Rough figures, taken from calculations and perturbed at random

{"compound": "baddeleyite-type hafnium oxide", "system": "C-F pair (C_O–F_i)", "method": "approximate HSE06 hybrid DFT", "remark": "the host may rearrange around C_O–F_i(-1); C_O–F_i can rearrange into a lower defect", "transition level above valence band (-1/-3) [eV]": 3.59}